Compound	Space group	Method	Result
Li₂Al₄Fe₆Ni₃B₆	#123	ML-DFT-r2SCAN	magnetization M 0.001 Bohr magnetons per atom
Ba₂FeAlO₅	#46	ML-DFT-r2SCAN	largest energy harvesting figure of merit e31,f²/ε 4.61 GPa